Estimates for ideal, clean interfaces

tetragonal Y2BiO2 (101)/D022 NbGa3 (112) interface
functional: ML-r2SCAN+rVV10
work of separation: 1.31 J/m²

Pm-3m LaPd3(100) on I41/amd Sn(110)
functional: ML-r2SCAN+rVV10
work of separation: 2.88 J/m²

bcc Nb (110)/cubic YB12 (111) interface
functional: ML-r2SCAN+rVV10
work of separation: 7 J/m²

Pm-3m PrHg(111) on P63/mmc Ti2InN(0001)
functional: ML-r2SCAN+rVV10
work of separation: 2.78 J/m²

A15 Nb3Au (111)/rhombohedral YOF (0001) interface
functional: ML-r2SCAN+rVV10
remark: this method failed a lab check: work of separation
work of separation: 1.03 J/m²

CuZn(110) on TaN-ended Ta2N(11−21) (ε-Fe2N structure)
functional: ML-r2SCAN+rVV10
remark: this method has passed no lab check, and failed one on pairs that react
work of separation: 3.1 J/m²

hexagonal MnAs (10-10)/hexagonal Zr (0001) interface
functional: ML-r2SCAN+rVV10
work of separation: 3.05 J/m²

CsCl-type PrCd (100)/tetragonal CuGaSe2 (101) interface
functional: ML-r2SCAN+rVV10
remark: this method failed a lab check: work of separation
work of separation: 2.41 J/m²

hexagonal MoC (10-10)/orthorhombic LaYO3 (001) interface
functional: ML-r2SCAN+rVV10
remark: this method failed a lab check: work of separation
work of separation: 1.74 J/m²

Fm-3m Rb2S(110) on Fd-3m La2Hf2O7(110)
functional: ML-r2SCAN+rVV10
work of separation: 0.64 J/m²

WC-type ZrTe (10-10)/monoclinic BiO2 (100) interface
functional: ML-r2SCAN+rVV10
remark: this method failed a lab check: work of separation
work of separation: 0.31 J/m²

orthorhombic BeSiN2 (010)/cubic Rb2Te (111) interface
functional: ML-r2SCAN+rVV10
work of separation: 0.52 J/m²

cubic Mo3Ga (110)/TaN (10-10) (P-6m2) interface
functional: ML-r2SCAN+rVV10
work of separation: 3.33 J/m²

CuPd(110) on N-ended TaN(10−12) (tungsten carbide structure)
functional: ML-r2SCAN+rVV10
remark: this method has passed no lab check, and failed one on pairs that react
work of separation: 2.14 J/m²

cubic PbS (100)/rhombohedral BiAlO3 (11-20) interface
functional: ML-r2SCAN+rVV10
work of separation: 0.73 J/m²

MoSi2-type TaNi2 (110)/orthorhombic Ru5Si3 (110) interface
functional: ML-r2SCAN+rVV10
work of separation: 4.81 J/m²